Surrogate-model predictions

With ML-estimated DFT-HSE06, we obtain for a lattice vacancy complexed with substitutional Ag in Si a binding energy E_b (neutral pair from neutral constituents, positive means attraction) of 3.02 eV.
With ML-predicted DFT-HSE06, we obtain for a missing O atom complexed with a La-for-Zn substitution in ZnO a binding energy E_b (Fermi energy at the valence band edge, positive means attraction) of -0.74 eV.
Calculations on an O-for-N substitution complexed with an In-for-Al substitution in AlN with estimated DFT-HSE06 yield a binding energy E_b (Fermi energy at mid-gap, positive means attraction) of 0.15 eV.
With ML-estimated DFT-HSE06, we obtain for a La-for-Al substitution complexed with a C-for-O substitution in θ-Al2O3 [C2/m] a binding energy E_b ((C_O–La_Al)[+] formed from C_O[+] + La_Al[0], positive means attraction) of 1.1 eV.
With ML-estimated DFT-HSE06, we obtain for a P-for-N substitution complexed with a Mn-for-Ga substitution in GaN a binding energy E_b ((Mn_Ga–P_N)[+] formed from Mn_Ga[+] + P_N[0], positive means attraction) of 0.81 eV.
Calculations on a Ti-for-Ga substitution complexed with a Ba-for-Ga substitution in beta-Ga2O3 with surrogate DFT-HSE06 yield a binding energy E_b (neutral pair from neutral constituents, positive means attraction) of 3.01 eV.
Calculations on a P-for-Zr substitution complexed with a Cu-for-Hf substitution in ordered Hf0.5Zr0.5O2 [Pc] (alloy in an ordered configuration) with ML-predicted DFT-HSE06 yield a binding energy E_b ((Cu_Hf–P_Zr)[0] formed from Cu_Hf[−] + P_Zr[+], positive means attraction) of 0.93 eV.
Calculations on an interstitial Cu atom complexed with a Hf-for-Zr substitution in baddeleyite (ZrO2) with estimated DFT-HSE06 yield a binding energy E_b (Fermi energy at mid-gap, positive means attraction) of 0.02 eV.
With surrogate DFT-HSE06, we obtain for a B-for-C substitution complexed with an Al-for-C substitution in 3C-SiC [F-43m] a binding energy E_b ((Al_C–B_C)[0] formed from Al_C[+] + B_C[−], positive means attraction) of 1.13 eV.
With ML-estimated DFT-HSE06, we obtain for a Li-for-Hf substitution complexed with a C-for-Hf substitution in monoclinic HfO2 [P21/c] a binding energy E_b (Fermi energy at the conduction band edge, positive means attraction) of -1.56 eV.
With estimated DFT-HSE06, we obtain for interstitial Si complexed with a Se-for-Ge substitution in zinc blende Si0.5Ge0.5 [F-43m] (alloy in an ordered configuration) a binding energy E_b ((Se_Ge–Si_i)[2+] formed from Se_Ge[2+] + Si_i[0], positive means attraction) of 0.53 eV.
With surrogate DFT-HSE06, we obtain for N on O's site next to interstitial Si in α-quartz SiO2 [P3221] a binding energy E_b ((N_O–Si_i)[+] formed from N_O[−] + Si_i[2+], positive means attraction) of 4.51 eV.